{"formula": "Rh2Ge3Te3", "sg": "P3", "case": "Rh vacancy", "xc": "ML-r2SCAN with HSE06 band edges", "remark": "further charges may be stable", "(-1/0) thermodynamic transition level below the conduction band edge [eV]": 0.6}